Surrogate-model predictions

ML-predicted HSE06 hybrid DFT run on 4H-SiC (P6_3mc, hexagonal), N interstitial next to substitutional Be on the Si site finished: binding energy Eb (Fermi level in the middle of the gap, isolated defects minus complex) = 1.96 eV
ML-estimated HSE06 hybrid DFT run on h-BN (P6_3/mmc, hexagonal), F interstitial next to substitutional Ag on the B site finished: binding energy Eb (Ag_B^× + F_i^• → (Ag_B–F_i)^•, isolated defects minus complex) = 1.85 eV
ML-estimated HSE06 hybrid DFT run on alpha-quartz SiO2 (P3_221, trigonal), H interstitial next to substitutional Zn on the Si site finished: binding energy Eb (Zn_Si^× + H_i^• → (Zn_Si–H_i)^•, isolated defects minus complex) = 1.26 eV
ML-HSE06 hybrid DFT run on beta-Ga2O3 (C2/m, monoclinic), interstitial Ga next to substitutional Ge on the Ga site (remark: shallow levels aren't counted) finished: transition level (+2/0) below Ec = 0.18 eV
ML-HSE06 hybrid DFT run on monoclinic HfO2 (P21/c), P on Hf's site next to P on Hf's site (remark: shallow levels aren't counted) finished: transition level (-2/-4) above Ev = 5.17 eV
estimated HSE06 hybrid DFT run on theta-Al2O3, substitutional Ta on the Al site next to substitutional N on the O site (remark: shallow levels aren't counted) finished: triple donor level (+3/+2) above Ev = 0.14 eV
ML-estimated HSE06 hybrid DFT run on GaN, substitutional Nb on the Ga site next to substitutional Fe on the Ga site finished: binding energy Eb (neutral pair from neutral constituents, isolated defects minus complex) = 0.69 eV
surrogate HSE06 hybrid DFT run on beta-Si3N4 (P63/m), Fe on Si's site next to Ge on Si's site (remark: shallow levels aren't counted) finished: donor level (+1/0) above Ev = 0.27 eV
ML-estimated HSE06 hybrid DFT run on GaAs, F interstitial next to substitutional B on the Ga site finished: binding energy Eb (Fermi level in the middle of the gap, isolated defects minus complex) = 0.08 eV
ML-HSE06 hybrid DFT run on alpha-quartz GeO2 (P3121), S on O's site next to S on O's site finished: binding energy Eb (Fermi level at the conduction band minimum, isolated defects minus complex) = 0.17 eV
ML-predicted HSE06 hybrid DFT run on Si, Cr interstitial next to a substitutional Pd impurity finished: binding energy Eb (Pd_Si′ + Cr_i^• → (Pd_Si–Cr_i)^×, isolated defects minus complex) = 1.36 eV
ML-r2SCAN meta-GGA run on GaP, Se interstitial migration, neutral charge state finished: migration barrier = 1.03 eV
ML-predicted HSE06 hybrid DFT run on ceria (CeO2) (Fm-3m, cubic), substitutional Zn on the Ce site next to substitutional Mg on the Ce site (remark: shallow levels aren't counted) finished: acceptor level (0/-1) above Ev = 1.09 eV
estimated HSE06 hybrid DFT run on MgO (Fm-3m), Be on Mg's site next to a vacancy of Mg finished: binding energy Eb (Fermi level in the middle of the gap, isolated defects minus complex) = 0.46 eV
ML-estimated HSE06 hybrid DFT run on AlN, substitutional Nb on the Al site next to substitutional Cl on the N site finished: binding energy Eb (Cl_N^•• + Nb_Al^•• → (Cl_N–Nb_Al)^••••, isolated defects minus complex) = -1.77 eV